ML-r²SCAN predicts that the crystalline W₃Ta–amorphous Al₂O₃ interface (remark: a learned potential made the glass) has an unrelaxed work of separation of 2.79 J m-2.